Output of a DFT surrogate for known or invented materials

Calculations on R-3m HgIn (01-12) grown on R-3m Ca2PI (10-14) with ML-r2SCAN+rVV10 yield an interfacial dipole of 0.95 eV.
With ML-r2SCAN+rVV10, we obtain for Pmn2_1 Cu2ZnSiS4 (010) grown on P2/c TiZrO4 (11-1), coincidence cell 2 an interfacial dipole of 0.29 eV.
With ML-r2SCAN+rVV10, we obtain for Pm-3m MgAg (110) grown on I4_122 CdAs2 (110) an interfacial dipole of 0.45 eV.
With ML-r2SCAN+rVV10, we obtain for Pnma LaGaO3 (001) grown on P2_1/m Bi2In4S9 (001), coincidence cell 2 an interfacial dipole of -0.55 eV.